Machine-learning estimates, not calculations

1. Mn2Au (001)/Pr2O2Se (01-11): ML-estimated r2SCAN+rVV10 (remark: this method failed a lab check: work of separation) ideal work of separation (W_sep) 1.39 J/m^2
2. P-6m2 WN(10-10) on P42/mnm MoO2(100): ML-estimated r2SCAN+rVV10 ideal work of separation (W_sep) 0.78 J/m^2
3. C2/m TaAs2(20-1) on Pnma Sr2Sn(001): ML-estimated r2SCAN+rVV10 (remark: this method failed a lab check: work of separation) ideal work of separation (W_sep) 1.59 J/m^2
4. Ni2Si (101)/Li3P (10-10): ML-estimated r2SCAN+rVV10 (remark: this method failed a lab check: work of separation) ideal work of separation (W_sep) 1.6 J/m^2
5. P-31c Ti6O(0001) on Fm-3m NiSi2(111): ML-estimated r2SCAN+rVV10 ideal work of separation (W_sep) 3.95 J/m^2
6. IrGe (011)/Ag2F (10-10): ML-estimated r2SCAN+rVV10 ideal work of separation (W_sep) 2.09 J/m^2
7. Ag3Sn (100)/Pd3Te2 (010): ML-estimated r2SCAN+rVV10 ideal work of separation (W_sep) 1.7 J/m^2
8. P63/mmc Sr(0001) on I41/a CaWO4(001): ML-estimated r2SCAN+rVV10 (remark: this method failed a lab check: work of separation) ideal work of separation (W_sep) 0.9 J/m^2
9. Ge (110)/Dy2O2Te (103): ML-estimated r2SCAN+rVV10 ideal work of separation (W_sep) 0.99 J/m^2
10. ZrC (100)/HfSi2 (010): ML-estimated r2SCAN+rVV10 ideal work of separation (W_sep) 2.83 J/m^2
11. CuZn (110) on an YVO4 (100) substrate: ML-estimated r2SCAN+rVV10 (remark: this method failed a lab check: a work of adhesion's change between two substrates) separation work 0.57 J/m^2
12. YNi2 (111)/Na2Te (111): ML-estimated r2SCAN+rVV10 (remark: this method failed a lab check: work of separation) ideal work of separation (W_sep) 1.25 J/m^2
13. Pnma Pt3Ge2(100) on P-3m1 ZrSe2(0001): ML-estimated r2SCAN+rVV10 (remark: this method failed a lab check: work of separation) ideal work of separation (W_sep) 1.09 J/m^2
14. ZnCO3 (10-14)/hexagonal CdS (11-20): ML-estimated r2SCAN+rVV10 ideal work of separation (W_sep) 0.29 J/m^2
15. CuPd (110) on a SrF2 (110) substrate: ML-estimated r2SCAN+rVV10 (remark: this method failed a lab check: a work of adhesion's change between two substrates) separation work 0.56 J/m^2
16. MnPd (101)/ScPd3 (100): ML-estimated r2SCAN+rVV10 ideal work of separation (W_sep) 3.21 J/m^2